ML estimates for possibly hypothetical materials (not first-principles results).

[ML-r2SCAN+rVV10] Ni(111) on N-ended Ti3AlN(111) (antiperovskite structure) (remark: this method failed a lab check): work of separation = 4.2 J/m²
[ML-r2SCAN+rVV10] K(110)/SiO2(111) (α-cristobalite type) interface (remark: this method failed a lab check): work of separation = 0.9 J/m²
[ML-r2SCAN+rVV10] Al(111)/GeO2(110) (rutile type) interface (remark: this method failed a lab check): work of separation = 1.6 J/m²
[ML-r2SCAN+rVV10] Pd(111)/Al2O3(100) (β-gallia type) interface (remark: this method failed a lab check): work of separation = 0.8 J/m²
[ML-r2SCAN+rVV10] Pt(001)/WC-terminated ζ-Fe2N-type W2C(110) interface (remark: this method failed a lab check): work of separation = 4.9 J/m²
[ML-r2SCAN+rVV10] NiAl(110)/Mo-terminated A15-type Mo3Si(110) interface (remark: this method failed a lab check): work of separation = 3.8 J/m²
[ML-r2SCAN+rVV10] Ir(001)/rock salt-type NaF(110) interface (remark: this method failed a lab check): work of separation = 0.7 J/m²
[ML-r2SCAN+rVV10] Ir(111)/rock salt-type NaF(110) interface (remark: this method failed a lab check): work of separation = 0.6 J/m²
[ML-r2SCAN+rVV10] Ga(010)/fluorite-type CaF2(110) interface (remark: this method failed a lab check): work of separation = 0.4 J/m²
[ML-r2SCAN+rVV10] Na(110) on B-ended Mo2B(001) (CuAl2 structure) (remark: this method failed a lab check): work of separation = 1.5 J/m²
[ML-r2SCAN+rVV10] CuZn(110)/spinel-type ZnAl2O4(001) interface (remark: this method failed a lab check): work of separation = 0.7 J/m²
[ML-r2SCAN+rVV10] Ag(001)/B-terminated aluminium diboride-type ZrB2(0001) interface (remark: this method failed a lab check): work of separation = 2.9 J/m²
[ML-r2SCAN+rVV10] Bi(0001) on Ga-ended Ti2GaC(0001) (211 MAX structure) (remark: this method failed a lab check): work of separation = 0.8 J/m²
[ML-r2SCAN+rVV10] Cu(111)/TiSi2(010) (C54 type) interface (remark: this method failed a lab check): work of separation = 3.1 J/m²
[ML-r2SCAN+rVV10] Ni(111)/rock salt-type NaCl(001) interface (remark: this method failed a lab check): work of separation = 0.5 J/m²
[ML-r2SCAN+rVV10] K(110)/Fe2P-type Pd2Si(11−21) interface (remark: this method failed a lab check): work of separation = 1.3 J/m²
[ML-r2SCAN+rVV10] Ce(001)/antifluorite-type Li2O(110) interface (remark: this method failed a lab check): work of separation = 1.3 J/m²
[ML-r2SCAN+rVV10] AgMg(110)/lithium niobate-type LiTaO3(11−20) interface (remark: this method failed a lab check): work of separation = 1.2 J/m²
[ML-r2SCAN+rVV10] Rh(001)/rock salt-type ZrN(110) interface (remark: this method failed a lab check): work of separation = 4.3 J/m²
[ML-r2SCAN+rVV10] V(110) on OsO2(101) (rutile structure) (remark: this method failed a lab check): work of separation = 5.4 J/m²
[ML-r2SCAN+rVV10] Zn(0001) on BaO(001) (rock salt structure) (remark: this method failed a lab check): work of separation = 0.8 J/m²
[ML-r2SCAN+rVV10] Cu(001)/ζ-Fe2N-type Mo2C(110) interface (remark: this method failed a lab check): work of separation = 3.5 J/m²
[ML-r2SCAN+rVV10] Tl(0001) on NaTaO3(120) (orthorhombic perovskite structure) (remark: this method failed a lab check): work of separation = 0.3 J/m²
[ML-r2SCAN+rVV10] Rh(001)/FeSi-type CoSi(110) interface (remark: this method failed a lab check): work of separation = 4.6 J/m²
[ML-r2SCAN+rVV10] Ir(111) on Ti-ended Ti5Si3(10−11) (Mn5Si3 structure) (remark: this method failed a lab check): work of separation = 5.2 J/m²
[ML-r2SCAN+rVV10] Na(110)/niobium monoxide-type NbO(110) interface (remark: this method failed a lab check): work of separation = 1.3 J/m²
[ML-r2SCAN+rVV10] Zn(0001)/rock salt-type KCl(110) interface (remark: this method failed a lab check): work of separation = 0.3 J/m²
[ML-r2SCAN+rVV10] Re(0001) on SiO2(001) (α-cristobalite structure) (remark: this method failed a lab check): work of separation = 2.3 J/m²
[ML-r2SCAN+rVV10] Sn(100)/Zr-terminated 211 MAX-type Zr2SnC(0001) interface (remark: this method failed a lab check): work of separation = 3.2 J/m²
[ML-r2SCAN+rVV10] TiN(001)/HfO2(110) (polar orthorhombic hafnia type) interface (remark: this method failed a lab check): work of separation = 1.6 J/m²
[ML-r2SCAN+rVV10] Bi(0001)/B-type pentoxide-type Ta2O5(110) interface (remark: this method failed a lab check): work of separation = 0.4 J/m²
[ML-r2SCAN+rVV10] CuPd(110) on YVO4(100) (zircon structure) (remark: this method failed a lab check): work of separation = 0.9 J/m²